These notes report only estimates from a machine-learned model of what the named methods would give, not calculations or measurements. Some random noise has been added.

Property: neutral-state binding energy; system: Se on the Si sublattice immediately neighbouring Ag at an interstitial site in SiGe, ordered as zinc blende (the real alloy is random); ML-HSE06 value: 0.7 eV.
Going by ML-r2SCAN, the segregation energy (best interface site versus semiconductor bulk, negative values favour pile-up) for the Co interstitial at the YZn/Si(110) interface (remark: an idealized interface) should be -2.7 eV.
For the binding energy for the 1NN complex of Bi on the O sublattice with Pt substituting for Si in orthorhombic Si2N2O (remark: all defects neutral), the ML-HSE06 value is 3.5 eV.
Entry for interstitial vanadium added to a vacant site bordered by four Sb in substitutional positions in silicon: ML-HSE06 incremental binding energy (separate cluster and interstitial minus the combined complex, all neutral) = 1.6 eV.
The ML-r2SCAN work of separation after relaxation for the Ir(111)/scheelite-type CaWO4(001) junction incorporating Mg at an areal density of 6.1 nm^-2 (remark: not checked against measurements) is 0.86 J/m².
Applied to a single Li interstitial trapped by a vacancy whose nearest neighbours include three Sb in Ge (Fd-3m), ML-HSE06 gives the sequential binding energy (energy with which the preformed neutral cluster holds one further neutral interstitial) as 1.1 eV.
What does ML-HSE06 give for the defect-pair binding energy of the Hf interstitial with Ca occupying one Ge site as its nearest neighbour in SiGe, ordered as zinc blende (the real alloy is random) (remark: all defects neutral)? 3.0 eV.
When N substituting for P paired with one Si atom in place of a host P atom at nearest-neighbour distance in zinc-blende GaP is treated with ML-HSE06, the defect-pair binding energy (all species neutral, positive for attraction) is about 0.2 eV.
With exchange and correlation described by ML-r2SCAN, the film-substrate work of separation (including relaxation, with the impurity remaining on the surface where it is more stable) for an interface holding B at an areal density of 12.1 nm^-2 between Au(111) and baryte-type BaSO4(100) (remark: not checked against measurements) is 0.4 J/m2.
At the ML-r2SCAN level, the interfacial segregation energy (energy at the preferred interface site, taking the semiconductor interior as zero) for the H_i defect at the Si(001) face beneath a layer of Y5Sn3 (relaxed from COD 1527516) (remark: an idealized interface) is about -1.40 eV.
Density functional theory with ML-HSE06 puts the binding energy (separated minus paired, all defects neutral) for Co occupying one Ge site as a nearest neighbour of substitutional Y on the Si site in SiGe at 1.7 eV.
Here the pairwise binding energy for the V_O defect in Ga2O3 (C2/m) after capturing the Co interstitial (remark: all defects neutral) is given by ML-HSE06 as 1.28 eV.
